Surrogate-model predictions

ML-estimated r2SCAN+rVV10 gives Zn(0001) on WO3(010) (monoclinic tungsten trioxide structure) (remark: this method failed a lab check: a work of adhesion's change between two substrates) a work of separation of 0.58 J/m².
ML-estimated r2SCAN+rVV10 predicts that tetragonal Zr5Te4(110)/cubic YSb(100) has a work of separation of 0.68 J/m².
ML-estimated r2SCAN+rVV10 predicts that Tl(0001) on Si-ended Ti3SiC2(0001) (312 MAX structure) (remark: this method has passed no lab check, and failed one on pairs that react) has a work of separation of 1.31 J/m².
ML-estimated r2SCAN+rVV10 predicts that tetragonal Nb3B2(111)/hexagonal PdTe(10-10) has a work of separation of 2.62 J/m².
ML-estimated r2SCAN+rVV10 gives cubic LuMg(110)/cubic LaRh2(100) a work of separation of 3.3 J/m².
ML-estimated r2SCAN+rVV10 gives tetragonal RuO2(101)/tetragonal V3B2(110) a work of separation of 5.66 J/m².
ML-estimated r2SCAN+rVV10 predicts that the ZrSiO4(100)/Sc(0001) interface (remark: this method failed a lab check: a work of adhesion's change between two substrates) has a work of separation of 2 J/m².
ML-estimated r2SCAN+rVV10 predicts that orthorhombic Pd3Te2(110)/cubic Cu(111) has a work of separation of 2.32 J/m².
ML-estimated r2SCAN+rVV10 predicts that cubic TbHg(100)/rhombohedral RbSmO2(10-14) (remark: this method failed a lab check: work of separation) has a work of separation of 1.54 J/m².
ML-estimated r2SCAN+rVV10 gives TaN(11-20) (P-6m2)/tetragonal Nb3Si2(100) a work of separation of 3.72 J/m².
ML-estimated r2SCAN+rVV10 predicts that R-3c AlF3(0001) on R-3m RbLuSe2(10-14) has a work of separation of 0.49 J/m².
ML-estimated r2SCAN+rVV10 gives tetragonal WSi2(110)/monoclinic Gd3BiO3(001) (remark: this method failed a lab check: work of separation) a work of separation of 1.6 J/m².
ML-estimated r2SCAN+rVV10 predicts that cubic YPt2(110)/orthorhombic ZrGe2(010) has a work of separation of 3.18 J/m².
ML-estimated r2SCAN+rVV10 predicts that cubic Ca(100)/tetragonal Pt3Ge(101) has a work of separation of 2.79 J/m².
ML-estimated r2SCAN+rVV10 predicts that the rutile-type GeO2(100)/In(101) interface (remark: this method failed a lab check: a work of adhesion's change between two substrates) has a work of separation of 0.52 J/m².
ML-estimated r2SCAN+rVV10 predicts that orthorhombic Ba3GeO(010)/cubic TbN(100) has a work of separation of 0.77 J/m².